# Values estimated by a neural network for known or invented materials

We ran ML-r2SCAN+rVV10 on C13H8Cu2N2O5 (space group C2/c) and found that its effective mass of a hole (m*_h) is 11 m_0.
We ran ML-r²SCAN on Sr4Li2AsP3Au2 (space group P21/m) and found that its ion-clamped dielectric constant (r²SCAN) is 10.
We ran ML-HSE on Zn4Te3Se (space group R3m) and found that its predicted band-gap energy is 1.7 eV.
When PaCa4Cu2TlC16 (space group P-3m1) is calculated with ML-r2SCAN+rVV10, the elastic shear modulus is 65 GPa.